Estimated by a model fitted to DFT

polar orthorhombic HfO2, Cu atom at an interstitial site beside Mn replacing a Hf atom / surrogate HSE06 (remark: shallow levels aren't counted) / 0/-1 thermodynamic level (from VBM): 3.05 eV